{"formula": "orthorhombic K₃Ti₂ON₃", "sg": "Pnma, no. 62", "xc": "ML-r2SCAN meta-GGA", "ε∞": 4.6}
{"formula": "orthorhombic InGaSn₂S₅", "sg": "Cmc2₁, no. 36", "xc": "ML-PBEsol+U", "ε∞": 9}
{"formula": "rhombohedral bismuth(III) iodide (BiI₃)", "sg": "R-3, no. 148", "xc": "ML-r²SCAN and r²SCAN+rVV10", "ε∞": 6.1}
{"formula": "triclinic Ra₂La₂SrTi₃O₁₂", "sg": "P-1, no. 2", "xc": "ML-r2SCAN meta-GGA", "high-frequency dielectric constant ε∞ (r2SCAN)": 5.2}
{"formula": "trigonal LiYZnAs₂", "sg": "P3m1, no. 156", "xc": "ML-HSE06 hybrid DFT", "ε∞": 11}
{"formula": "AgMgAlS3", "sg": "C2221", "xc": "ML-r²SCAN and r²SCAN+rVV10", "ε∞": 4.7}
{"formula": "Cs5HfP3PdS13", "sg": "P-3m1", "xc": "ML-HSE06 hybrid DFT", "ε∞": 4.1}
{"formula": "tetragonal Ag₂ZnSiTe₄", "sg": "I-42m, no. 121", "xc": "ML-r2SCAN meta-GGA", "high-frequency dielectric constant ε∞ (r2SCAN)": 10}
{"formula": "tetragonal NaLiZrCl₆", "sg": "P4₂/mnm, no. 136", "xc": "ML-HSE06 hybrid DFT", "ε∞": 2.9}
{"formula": "monoclinic RbCr₃O₈", "sg": "C2/m, no. 12", "xc": "ML-r²SCAN+U and HSE06", "ε∞": 3.5}
{"formula": "orthorhombic HfCo₃O₅", "sg": "Cmcm, no. 63", "xc": "ML-HSE06 hybrid DFT", "ε∞": 4.8}
{"formula": "Sr2OClF", "sg": "Cmme", "xc": "ML-HSE06 hybrid DFT", "ε∞": 2.7}